Estimated by a model fitted to DFT

With estimated HSE06, we obtain for Ni on Hf's site next to interstitial Fe in monoclinic HfO2 (space group P21/c) (remark: shallow levels aren't counted) an E_CBM - E(−1/−2) of 1.56 eV.